Machine-learning estimates, not calculations

| crystal | symmetry | system | method | remark | result |
|---|---|---|---|---|---|
| cuprite copper(I) oxide | - | Cr interstitial adjacent to substitutional Cl on the O site | estimated hybrid DFT (HSE06) | - | pair binding energy for Cl_O (q = -1) + Crᵢ (q = +1) -> (Cl_O-Crᵢ) (q = 0) (positive = bound) 0.8 eV |
| cubic cadmium telluride | - | substitutional Cl on the Te site adjacent to substitutional B on the Cd site | surrogate hybrid DFT (HSE06) | - | pair binding energy for neutral pair from neutral constituents (positive = bound) 0.1 eV |
| monoclinic HfO2 | P21/c | Se on O's site next to interstitial F | ML-predicted hybrid DFT (HSE06) | shallow levels aren't counted | trap level Et − Ev (+3/+5) 1 eV |
| CuAu-I ordered GaInAs₂ | No. 115 | substitutional F on the As site adjacent to substitutional F on the As site, an ordered alloy | surrogate hybrid DFT (HSE06) | - | pair binding energy for EF at the VBM (positive = bound) 0.01 eV |
| ordered ferroelectric HZO | - | Si diffusing interstitially, charge state 0 | ML-predicted DFT (r2SCAN) | - | migration barrier 1.25 eV |
| rutile tin dioxide | - | Fe diffusing interstitially, charge state +3 | ML-estimated hybrid DFT (HSE06) | - | migration barrier 0.52 eV |
| A-lanthana | - | La monovacancy adjacent to substitutional S on the O site | surrogate hybrid DFT (HSE06) | shallow levels aren't counted | trap level Et − Ev (-3/-1) 2.79 eV |
| Si3N4 | P63/m | Sc migration by the interstitial mechanism, β-phase, charge +3 | ML-predicted DFT (r2SCAN) | - | migration barrier 0.36 eV |
| hexagonal gallium nitride | - | substitutional Y on the Ga site adjacent to substitutional Mn on the Ga site | ML-hybrid DFT (HSE06) | shallow levels aren't counted | trap level Et − Ev (0/+1) 0.88 eV |
| Ga2O3 | C2/m | Ta migration by the interstitial mechanism, β-phase, charge +2 | estimated DFT (r2SCAN) | - | migration barrier 1.13 eV |
| rhombohedral yttrium oxyfluoride | - | Ca diffusing interstitially, charge state +2 | ML-estimated DFT (r2SCAN) | - | migration barrier 1.75 eV |
| diamond-cubic germanium | - | vacancy-assisted diffusion of substitutional Ga on Ge sites, charge state 0 | estimated hybrid DFT (HSE06) | - | migration barrier 1.06 eV |
| 3C-silicon carbide | - | C monovacancy adjacent to substitutional P on the Si site | estimated hybrid DFT (HSE06) | - | pair binding energy for P_Si (q = +1) + V_C (q = 0) -> (P_Si-V_C) (q = +1) (positive = bound) 1.05 eV |
| monoclinic zirconium dioxide | - | substitutional Nb on the Zr site adjacent to substitutional As on the O site | ML-hybrid DFT (HSE06) | shallow levels aren't counted | trap level Et − Ev (+3/+4) 1.97 eV |
| zircon-type hafnium silicate | - | Ag diffusing interstitially, charge state -1 | surrogate hybrid DFT (HSE06) | - | migration barrier 0.25 eV |
| antiferrodistortive STO | - | substitutional In on the Sr site adjacent to substitutional Al on the Ti site | ML-hybrid DFT (HSE06) | - | pair binding energy for Al_Ti (q = -1) + In_Sr (q = +1) -> (Al_Ti-In_Sr) (q = 0) (positive = bound) 0.02 eV |
| zinc-blende ZnSe | - | vacancy-assisted diffusion of substitutional Ti on Zn sites, charge state -2 | ML-predicted DFT (r2SCAN) | - | migration barrier 1.55 eV |
| diamond cubic Si | Fd-3m | Al on Si's site next to interstitial N | surrogate hybrid DFT (HSE06) | - | pair binding energy for Al_Si (q = -1) + Nᵢ (q = +1) -> (Al_Si-Nᵢ) (q = 0) (positive = bound) 1.15 eV |
| corundum aluminum oxide | - | Zn diffusing interstitially, charge state 0 | ML-hybrid DFT (HSE06) | - | migration barrier 1.3 eV |
| InGaZnO4 | P2/m | As on In's site next to a vacancy of In, an ordered alloy | ML-hybrid DFT (HSE06) | shallow levels aren't counted | trap level Et − Ev (-1/0) 1.05 eV |
| C-type yttria | - | native O interstitial adjacent to substitutional Se on the O site | ML-hybrid DFT (HSE06) | shallow levels aren't counted | trap level Et − Ev (+2/+4) 0.3 eV |
| rock-salt zirconium nitride | - | vacancy-assisted diffusion of substitutional Se on N sites | surrogate DFT (r2SCAN) | - | migration barrier 4.06 eV |
| wurtzite zinc oxide | - | substitutional Hf on the Zn site adjacent to substitutional Cl on the O site | ML-estimated hybrid DFT (HSE06) | - | pair binding energy for EF at midgap (positive = bound) -1.31 eV |
| wurtzite AlN | P63mc | Mg on Al's site next to Te on N's site | ML-hybrid DFT (HSE06) | - | pair binding energy for Mg_Al (q = 0) + Te_N (q = +1) -> (Mg_Al-Te_N) (q = +1) (positive = bound) 1.63 eV |
| cubic BN (boron nitride) | No. 216 | substitutional Ti on the B site adjacent to substitutional C on the N site | estimated hybrid DFT (HSE06) | - | pair binding energy for EF at midgap (positive = bound) 1.04 eV |
| Si2N2O | Cmc21 | P migration by the interstitial mechanism, orthorhombic, charge 0 | estimated hybrid DFT (HSE06) | - | migration barrier 1.02 eV |
| romarchite (tin monoxide) | - | substitutional In on the Sn site adjacent to substitutional As on the O site | ML-estimated hybrid DFT (HSE06) | - | pair binding energy for As_O (q = -1) + In_Sn (q = -1) + h⁺ -> (As_O-In_Sn) (q = -1) (positive = bound) 0.19 eV |
| ceria (cerium dioxide) | No. 225 | substitutional W on the Ce site adjacent to substitutional Ge on the Ce site | ML-predicted hybrid DFT (HSE06) | - | pair binding energy for Ge_Ce (q = -2) + W_Ce (q = +1) -> (Ge_Ce-W_Ce) (q = -1) (positive = bound) 0.56 eV |
| zinc-blende indium phosphide | No. 216 | In monovacancy adjacent to substitutional F on the P site | ML-hybrid DFT (HSE06) | shallow levels aren't counted | trap level Et − Ev (-1/0) 0.65 eV |
| rhombohedral LaAlO3 | R-3c | Sc on La's site next to interstitial Li | ML-predicted hybrid DFT (HSE06) | - | pair binding energy for neutral pair from neutral constituents (positive = bound) 0.35 eV |
| bixbyite indium(III) oxide | No. 206 | Co interstitial adjacent to substitutional N on the O site | estimated hybrid DFT (HSE06) | - | pair binding energy for neutral pair from neutral constituents (positive = bound) 1.43 eV |
| cubic MgO (magnesium oxide) | No. 225 | H interstitial adjacent to substitutional Sc on the Mg site | ML-hybrid DFT (HSE06) | - | pair binding energy for Sc_Mg (q = +1) + Hᵢ (q = -1) -> (Sc_Mg-Hᵢ) (q = 0) (positive = bound) 1.13 eV |